# Values estimated by a neural network for known or invented materials (not calculations)

Q: What does ML-r2SCAN+rVV10 give for SnTlKSe5 in I4/mcm (remark: without LO-TO splitting)?
A: The highest zone-center phonon frequency is 271 cm⁻¹.

Q: What does ML-r2SCAN+U+rVV10 give for the (211) surface of CuBe4O5 in P-4m2?
A: The ionization potential is 6.12 eV.

Q: What does ML-r2SCAN meta-GGA give for the (011) surface of YAP (yttrium monoaluminate) (from the bulk band edges)?
A: The ionization potential is 6.49 eV.

Q: What does ML-HSE06 hybrid DFT give for Hf2Na6O7 in C2/c?
A: The electronic permittivity is 2.88.